{"compound": "In0.0625Al0.9375As0.3125Sb0.6875/GaSb on AlSb(001)", "method": "ML-HSE06 + spin-orbit coupling", "remark": "this method failed a lab check", "barrier height for electrons going from In₀.₀₆₂₅Al₀.₉₃₇₅As₀.₃₁₂₅Sb₀.₆₈₇₅ to GaSb [eV]": -0.32}
{"compound": "CuAu(101) deposited on LiF(110)", "method": "ML-r²SCAN+rVV10 with HSE06 band edges", "electron injection barrier [eV]": 6.30}
{"compound": "Ca₃BiN", "space_group": "#221", "system": "Li replacing Ca (Li_{Ca}), in the growth that favours it most", "method": "ML-r²SCAN with HSE06 band edges", "remark": "further charges may be stable", "formation energy with the Fermi level at midgap [eV]": 0.40}
{"compound": "MnZr₇O₁₆", "space_group": "#1", "method": "ML-r2SCAN", "remark": "without LO-TO splitting", "top zone-centre optical mode [cm⁻¹]": 748}
{"compound": "Ba₃Bi₅", "space_group": "#43", "system": "(1 0 0) surface plane", "method": "ML-r2SCAN", "surface energy [J/m2]": 0.36}
{"compound": "Sr", "space_group": "#194", "system": "dilute-limit Mo incorporation", "method": "ML-r2SCAN", "enthalpy of dissolution of the solute from its elemental form [eV]": 2.13}
{"compound": "β-Al₀.₅In₀.₂₅Ga₁.₂₅O₃–β-AlGaO₃ heterointerface, coherently strained to (010)-oriented β-AlIn₀.₂₅Ga₀.₇₅O₃", "method": "an ML model of a dielectric-dependent hybrid + spin-orbit coupling", "remark": "this method failed a lab check", "barrier height for holes going from β-Al₀.₅In₀.₂₅Ga₁.₂₅O₃ to β-AlGaO₃ [eV]": 0.12}
{"compound": "PdGa/AlN(101̄0) contact", "method": "ML-r2SCAN", "interfacial energy σ [J/m2]": 2.13}
{"compound": "LiBi₃Rh₂", "space_group": "#227", "system": "(3 3 1) surface plane", "method": "ML-r2SCAN", "surface energy [J/m2]": 0.64}
{"compound": "Sc₂WGe₆", "space_group": "#21", "method": "ML-r2SCAN", "estimated energy gap [eV]": 0.00}
{"compound": "Pm-3m FeRh(100) on F-43m SiC(100)", "method": "ML-r²SCAN+rVV10 with HSE06 band edges", "remark": "this method failed a lab check", "electron injection barrier [eV]": 0.67}
{"compound": "Cd2ZnO3", "space_group": "Cmc21", "system": "(110) surface, from the bulk band edges", "method": "ML-HSE06", "IP [eV]": 6.53}
{"compound": "Te₇₅As₁₅Se₁₀ glass", "method": "an ML model of a learned potential", "ρ [g/cc]": 5.55}
{"compound": "Nb₂SiTe₄", "space_group": "#14", "system": "C replacing Te (C_{Te})", "method": "ML-r²SCAN+rVV10 with HSE06 band edges", "remark": "further charges may be stable", "charge-state transition level (-/0) referenced to the VBM [eV]": 0.17}
{"compound": "Sr3As8Te3", "space_group": "P21/m", "method": "ML-HSE06", "estimated energy gap [eV]": 0.86}
{"compound": "Y₂AlGaSi₃", "space_group": "#12", "system": "(1 0 0) surface plane", "method": "ML-r2SCAN", "surface energy [J/m2]": 0.92}